Surrogate-model predictions

ML-predicted r2SCAN+rVV10 predicts that a Cr (110) coating on ZrN (001) (remark: this method has passed no lab check, and failed one on pairs that react) has an ideal work of separation of 2.63 J/m2.
ML-predicted r2SCAN+rVV10 predicts that an Ir (111) coating on BaWO4 (001) (remark: this method failed a lab check: a work of adhesion's change between two substrates) has an ideal work of separation of 0.83 J/m2.
ML-predicted r2SCAN+rVV10 predicts that cubic AlAs (111)B covered by hexagonal Ti (0001) (remark: this method failed a lab check: work of separation) has an ideal work of separation of 3.48 J/m2.
ML-predicted r2SCAN+rVV10 gives cubic InAs (110) covered by tetragonal Li2CN2 (101) an ideal work of separation of 0.38 J/m2.
ML-predicted r2SCAN+rVV10 gives cubic NdSe (100) covered by monoclinic CuAl (11-2) an ideal work of separation of 1.61 J/m2.
ML-predicted r2SCAN+rVV10 gives tetragonal Cu2CdGeTe4 (110) covered by cubic Au (100) (remark: this method failed a lab check: work of separation) an ideal work of separation of 1.4 J/m2.
ML-predicted r2SCAN+rVV10 gives cubic ScS (100) covered by tetragonal Ti2N (210) an ideal work of separation of 1.79 J/m2.
ML-predicted r2SCAN+rVV10 gives tetragonal Pd4S (110) covered by tetragonal WSi2 (101) an ideal work of separation of 4.03 J/m2.
ML-predicted r2SCAN+rVV10 gives cubic Ir3Ge7 (100) covered by cubic YMg (100) an ideal work of separation of 3.26 J/m2.
ML-predicted r2SCAN+rVV10 predicts that tetragonal Nb4O5 (100) covered by cubic TiRe (100) has an ideal work of separation of 4.46 J/m2.
ML-predicted r2SCAN+rVV10 predicts that cubic Pd (100) covered by TiSi2 (111) [Fddd] has an ideal work of separation of 4.38 J/m2.
ML-predicted r2SCAN+rVV10 predicts that Li(110) on WSi-ended W5Si3(110) (W5Si3 structure) (remark: this method has passed no lab check, and failed one on pairs that react) has an ideal work of separation of 2.36 J/m2.
ML-predicted r2SCAN+rVV10 gives hexagonal AlB2 (10-11) covered by orthorhombic TaB (111) an ideal work of separation of 3.97 J/m2.
ML-predicted r2SCAN+rVV10 predicts that tetragonal K2PdCl4 (201) covered by orthorhombic GeS (001) has an ideal work of separation of 0.36 J/m2.
ML-predicted r2SCAN+rVV10 predicts that Pm-3m YMg(110) on F-43m GaP(100) (remark: this method failed a lab check: work of separation) has an ideal work of separation of 2.7 J/m2.
ML-predicted r2SCAN+rVV10 gives Cc Cu2GeS3(010) on P-3m1 MgCl2(0001) an ideal work of separation of 0.17 J/m2.
ML-predicted r2SCAN+rVV10 predicts that cubic NaCl (100) covered by tetragonal CuAu (101) (remark: this method failed a lab check: work of separation) has an ideal work of separation of 0.4 J/m2.
ML-predicted r2SCAN+rVV10 predicts that I-42d AgAlTe2(110) on R-3m KPrO2(10-14) has an ideal work of separation of 0.56 J/m2.
ML-predicted r2SCAN+rVV10 gives Na(110) on Ni2Si(101) (Co2Si structure) (remark: this method has passed no lab check, and failed one on pairs that react) an ideal work of separation of 1.59 J/m2.
ML-predicted r2SCAN+rVV10 gives orthorhombic NaMgF3 (010) covered by cubic Sr3BiN (100) an ideal work of separation of 1.01 J/m2.
ML-predicted r2SCAN+rVV10 gives tetragonal Si3Ge (112) [diamond structure (110)] covered by tetragonal TiH2 (112) (remark: this method failed a lab check: work of separation) an ideal work of separation of 2.02 J/m2.
ML-predicted r2SCAN+rVV10 predicts that rhombohedral RbTmO2 (10-14) covered by cubic SrMg (110) (remark: this method failed a lab check: work of separation) has an ideal work of separation of 0.89 J/m2.
ML-predicted r2SCAN+rVV10 gives tetragonal Sr2Nb5O9 (001) covered by tetragonal Ti5Si4 (001) an ideal work of separation of 1.97 J/m2.
ML-predicted r2SCAN+rVV10 gives hexagonal SrAg5 (0001) covered by hexagonal WC (10-10) an ideal work of separation of 2.64 J/m2.